Surrogate-model predictions for known or invented materials.

* Nb3Si2Se8 (P4/nmm): ML-r²SCAN+rVV10 magnetic moment 0.000 μB/atom
* K3Cr2Cl9 (potassium chromium chloride) (P6_3/mmc, #194): ML-r²SCAN+U+rVV10 shifted to the HSE06 gap birefringence at 589 nm 0.0191
* Nb5Zn (P4/mmm): ML-r²SCAN lowest plasma frequency 4.21 eV
* Ba3Mg4Sn4 (Immm): ML-r²SCAN resistivity times mean free path along best axis 117 ×10⁻¹⁶ Ω m²